ML estimates (not calculations):

[ML-DFT (r2SCAN)] VBeNaO₄ (I4̄, No. 82): cohesive energy = 5.6 eV/atom
[ML-DFT (r2SCAN)] Y6ZrGa4NiIrRh3 (Cm): cohesive energy = 5.2 eV/atom
[ML-DFT (r2SCAN)] SnIrHf (P6̄2m, No. 189): cohesive energy = 6.3 eV/atom
[ML-DFT (r2SCAN)] Ti₂₀Li₉N₃₀ (C2, No. 5): cohesive energy = 5.9 eV/atom
[ML-DFT (r2SCAN)] Nb₂Ti₃Co₃Cs₄O₁₆ (Cm, No. 8): cohesive energy = 5.7 eV/atom
[ML-DFT (r2SCAN)] GeSb3 (R-3m): cohesive energy = 2.8 eV/atom
[ML-DFT (r2SCAN)] AlPd₄Si (Pmc2₁, No. 26): cohesive energy = 4.9 eV/atom
[ML-DFT (r2SCAN)] Ca2FeAs4Os3 (Imma): cohesive energy = 4.8 eV/atom
[ML-DFT (r2SCAN)] Cu₂IrScSi (Imm2, No. 44): cohesive energy = 5.3 eV/atom
[ML-DFT (r2SCAN)] NbInN (P3̄, No. 147): cohesive energy = 5.3 eV/atom
[ML-r2SCAN+rVV10] AcP₂O₆F (P1̄, No. 2): cohesive energy = 5.9 eV/atom
[ML-DFT (r2SCAN)] AlCo₂Ti (P4/mmm, No. 123): cohesive energy = 4.9 eV/atom
[ML-DFT (r2SCAN)] Cu₂CaF₁₁ (I4/mcm, No. 140): cohesive energy = 3.2 eV/atom
[ML-r2SCAN+rVV10] AlZr₂P (P6₃/mmc, No. 194): cohesive energy = 5.8 eV/atom
[ML-DFT (r2SCAN)] CaMnRhGe2 (I-4m2): cohesive energy = 4.4 eV/atom
[ML-r2SCAN+rVV10] CrLiNa₂Te₄ (Fddd, No. 70): cohesive energy = 2.9 eV/atom
[ML-DFT (r2SCAN)] La2ZnSb3Pd2Pt2 (P1): cohesive energy = 4.6 eV/atom
[ML-DFT (r2SCAN)] Ti₂VSi₆ (C222, No. 21): cohesive energy = 5.2 eV/atom
[ML-DFT (r2SCAN)] Cu₈Al₃Ca₃Sr (I4₁/a, No. 88): cohesive energy = 3.5 eV/atom
[ML-DFT (r2SCAN)] NbMg₅ (P1̄, No. 2): cohesive energy = 2.4 eV/atom
[ML-DFT (r2SCAN)] Hf3Ru4Ga (Pmmm): cohesive energy = 6.7 eV/atom
[ML-DFT (r2SCAN)] Zn₆SrSi₂ (P4/mmm, No. 123): cohesive energy = 2.3 eV/atom
[ML-DFT (r2SCAN)] Y3ZnRu7Au4 (C2/m): cohesive energy = 5.1 eV/atom
[ML-DFT (r2SCAN)] Co2RuAlC (P4/mmm): cohesive energy = 5.5 eV/atom